formula  method  remark  work of separation [J/m²]
Sr(111) on CaO(110) (rock salt structure)  ML-r2SCAN+rVV10  this method failed a lab check  1.26
CoAl(110)/Si-terminated RuSi(111) (caesium chloride type) stack  ML-r2SCAN+rVV10  this method failed a lab check  3.28
Au(001)/Ti-terminated CaTiO₃(010) (orthorhombic perovskite type) stack  ML-r2SCAN+rVV10  this method failed a lab check  0.89
In(101)/MoSi₂(001) (molybdenum disilicide type) stack  ML-r2SCAN+rVV10  this method failed a lab check  1.68
Zr(0001)/Ti-terminated Ti₂AlC(0001) (211 MAX type) stack  ML-r2SCAN+rVV10  this method failed a lab check  4.00
Cr(110) on TiSi(001) (FeB structure)  ML-r2SCAN+rVV10  this method failed a lab check  3.57
CuPd(110)/BiOCl(001) (matlockite type) stack  ML-r2SCAN+rVV10  this method failed a lab check  0.57
CoAl(110)/PbF₂(111) (fluorite type) stack  ML-r2SCAN+rVV10  this method failed a lab check  0.82
Rh(001)/TiSi-terminated Ti₅Si₃(101̄1) (Mn5Si3 type) stack  ML-r2SCAN+rVV10  this method failed a lab check  5.32
Pt(001)/ThO₂(111) (fluorite type) stack  ML-r2SCAN+rVV10  this method failed a lab check  1.45
AgMg(110) on TiO2-ended BaTiO3(001) (cubic perovskite structure)  ML-r2SCAN+rVV10  this method failed a lab check  1.48
La(111)/LiCl(110) (rock salt type) stack  ML-r2SCAN+rVV10  this method failed a lab check  0.64
AgMg(110) on Hf-ended SrHfO3(101) (orthorhombic perovskite structure)  ML-r2SCAN+rVV10  this method failed a lab check  1.21
Ce(111)/TaC(001) (rock salt type) stack  ML-r2SCAN+rVV10  this method failed a lab check  2.71
NiAl(110) on AlF3(11−20) (rhombohedral trifluoride structure)  ML-r2SCAN+rVV10  this method failed a lab check  0.28
Os(0001) on ReB2(10−10) (rhenium diboride structure)  ML-r2SCAN+rVV10  this method failed a lab check  5.36
Be(0001) on In2O3(110) (bixbyite structure)  ML-r2SCAN+rVV10  this method failed a lab check  1.92
Sr(111) on BeAl2O4(100) (olivine structure)  ML-r2SCAN+rVV10  this method failed a lab check  1.73
TiAl(101)/SiO₂(101) (α-cristobalite structure) stack  ML-r2SCAN+rVV10  this method failed a lab check  0.28
CuAu(101)/VN(001) (rock salt type) stack  ML-r2SCAN+rVV10  this method failed a lab check  1.63
Ag(001)/Si-terminated La₂SiO₅(010) (X1 oxyorthosilicate type) stack  ML-r2SCAN+rVV10  this method failed a lab check  0.67
Ir(001)/V-terminated SrVO₃(001) (cubic perovskite type) stack  ML-r2SCAN+rVV10  this method failed a lab check  2.34
Bi(0001) on CaO(110) (rock salt structure)  ML-r2SCAN+rVV10  this method failed a lab check  0.65
Pb(001) on SrMoO4(112) (scheelite structure)  ML-r2SCAN+rVV10  this method failed a lab check  0.36
W(110)/Ga₂O₃(010) (β-gallia structure) stack  ML-r2SCAN+rVV10  this method failed a lab check  3.05
TiN(001)/YTaO₄(010) (M′-fergusonite type) stack  ML-r2SCAN+rVV10  this method failed a lab check  0.75
CuZn(110) on ReB2(11−20) (rhenium diboride structure)  ML-r2SCAN+rVV10  this method failed a lab check  3.80
Ag(001)/BaO-terminated BaZrO₃(001) (cubic perovskite type) stack  ML-r2SCAN+rVV10  this method failed a lab check  0.64
Ni(001) on CoSi(001) (FeSi structure)  ML-r2SCAN+rVV10  this method failed a lab check  4.30
Pb(111)/BaF₂(111) (fluorite type) stack  ML-r2SCAN+rVV10  this method failed a lab check  0.29
Al(111)/Mo-terminated MoC(0001) (tungsten carbide type) stack  ML-r2SCAN+rVV10  this method failed a lab check  3.92
Sn(100)/TaSi₂(0001) (C40 type) stack  ML-r2SCAN+rVV10  this method failed a lab check  2.03